In place of calculations or measurements, all entries below give a machine-learned model's estimate of what the named method would yield. Some random noise has been added.

When an interstitial Mo atom at the interface of Si(001) with an overlayer of Re (remark: an idealized interface) is treated with ML-estimated r2SCAN, the dopant segregation energy (positive if the dopant prefers the semiconductor interior to every interface site) is -2.1 eV.
The ML-estimated HSE06 functional places the pair binding strength (energy by which the neutral pair lies below its separate neutral constituents) for Na occupying one Mo site adjacent to the S vacancy in monolayer MoS2 at 2.9 eV.
Within the ML-estimated HSE06 approximation, the pair binding energy (energy of the isolated neutral defects minus that of the neutral pair) for the O vacancy with the Cd-on-In substitution as its nearest neighbour in bixbyite In2O3 takes the value 3.3 eV.
For Te on the O sublattice next to Au on the Ti sublattice in anatase TiO2, the ML-estimated HSE06 neutral-pair binding energy (positive when the pair is more stable than its separate neutral parts) is 1.9 eV.
If ML-estimated r2SCAN+rVV10 is used for an interface holding an amount of Si equivalent to 1/2 ML between Al(001) and TaSi2(11-21) (C40 structure) (remark: this method has passed no lab check, and failed one on pairs that react), the resulting work of separation (relaxed separated slabs minus the joined interface, per unit area, with the impurity on its preferred side) is 1.8 J/m2.
[ML-estimated HSE06] The binding energy (cost of moving the two defects far apart, all species neutral) for one Be atom in place of a host Si atom with one Se atom in place of a host Si atom as its nearest neighbour in Si (Fd-3m) is 2.6 eV.
The relaxed separation energy per unit area for Pd(111) in contact with SnO2(110) (rutile structure) across an interface containing a sheet density of 1.4e15 S atoms per cm² (remark: not checked against measurements), according to ML-estimated r2SCAN, is 0.5 J/m².
The impurity-modified work of separation obtained with ML-estimated r2SCAN for the interface between K(110) and TiC(110) (rock salt structure) containing a sheet density of 5.0e14 H atoms per cm² (remark: not checked against measurements) is about 0.8 J/m2.
Q: What is the ML-estimated r2SCAN+rVV10 work of separation for an overlayer of Nb(110) on orthorhombic perovskite-type LaScO3(010) with F at 4.6 atoms per nm² at the buried interface (remark: this method failed a lab check: a work of adhesion's change between two substrates)? A: about 2.27 J/m2.
When zircon-type HfSiO4(101) coated with Nb(110), with Cl impurities at 9.7e14 cm⁻² at the boundary (remark: not checked against measurements) is treated with ML-estimated r2SCAN, the work of separation is about 0.30 J/m².
Note on the W_i defect sitting between the Ca5Si3 (relaxed from COD 1525743) film and the Ge(001) surface (remark: an idealized interface): segregation energy (best interface site versus semiconductor bulk, negative values favour pile-up) with ML-estimated r2SCAN is -2.5 eV.
This section concerns the Al interstitial at the interface that Ge(110) forms with TaSi2 (remark: an idealized interface), whose segregation energy (final minus initial energy as the dopant leaves the semiconductor interior for the best interface site) in ML-estimated r2SCAN is -3.2 eV.
Entry for a substitutional Sb atom at the SiGe(110) face beneath a layer of V5Si3 (remark: an idealized interface): ML-estimated r2SCAN segregation energy (minimum dopant energy over interface sites minus its energy within the semiconductor) = about -0.75 eV.
The ML-estimated HSE06 result for the capture energy (drop in energy on adding one neutral interstitial to the neutral cluster) of the complex formed when a single Cl interstitial joins a single Te3V defect in Ge (Fd-3m) is about 2.3 eV.
The defect-defect binding energy obtained with ML-estimated HSE06 for a vacancy on the O sublattice paired with Sb at a site normally held by O at nearest-neighbour distance in La2O3 (P-3m1) (remark: all defects neutral) is 3.9 eV.
